# Approximate values from a learned model for known or invented materials (not first-principles results)

With ML-r2SCAN, we obtain for rhombohedral In2Ag2Pd2Ba (R-3m, no. 166) an estimated band gap of 0.00 eV.
Calculations on orthorhombic In6Cd5Mg5Ac8 (Fddd, no. 70) with ML-r²SCAN+rVV10 yield a shear modulus of 27.0 GPa.
With ML-r²SCAN, quasi-harmonic to first order, we obtain for orthorhombic RuNiPt (Pnma, no. 62) a mean linear thermal expansion at 300 K by r2SCAN of 9.6 10⁻⁶/K.
Calculations on HfIr3 deposited on β-Ga2O3 (001) with ML-r2SCAN yield an interface energy of 0.98 J/m².
With ML-r²SCAN+rVV10, we obtain for non-crystalline N37C35Si28 (2.489 g/cm3) (remark: a learned potential made the glass) a formation energy of -0.32 eV/atom.
Calculations on monoclinic AgCaSr4 (C2/c, no. 15) with ML-r2SCAN yield an estimated band gap of 0.00 eV.
With ML-r²SCAN+rVV10 with HSE06 band edges, we obtain for CuZn(110) on LiAlO2(100) (γ-LiAlO2 structure) an electron barrier of 2.64 eV.
With ML-r2SCAN, we obtain for a (10-11)-oriented rhombohedral Au3LaTe3 surface (R-3, no. 148) a surface energy of 0.29 J/m².
With ML-HSE06, we obtain for Sn on In's site in In2MoO6 (P42/mnm) (remark: further charges may be stable) a transition level above valence band (0/-1) of 2.60 eV.
Calculations on orthorhombic Ba2GeN (Pnma, no. 62) with ML-r²SCAN+rVV10 yield a plasma frequency of 1.69 eV.
With ML-r2SCAN, we obtain for tetragonal Al2Ir5NiMg6CsTe2 (P-4m2, no. 115) a formation energy of -0.60 eV per atom.
Calculations on Vac_{Zn} in tetragonal ZnMgTe2 (P-4m2, no. 115) (in the growth that favours it most) with ML-r²SCAN+rVV10 with HSE06 band edges (remark: further charges may be stable) yield a formation energy with Fermi level in mid gap of 0.96 eV.